Estimated by a model fitted to DFT

Within estimated HSE06, a complex of the S-on-N substitution and an empty Ga lattice site at nearest-neighbour separation in wurtzite GaN (P63mc) is found to have a E_B (neutral) of 4.02 eV.
Within surrogate HSE06, a Na_i interstitial beside a Sn_C substitution in cubic diamond (C) is found to have a binding energy (attraction positive) for Sn_C(0) + Na_i(+1) → Sn_C–Na_i(+1) of 0.03 eV.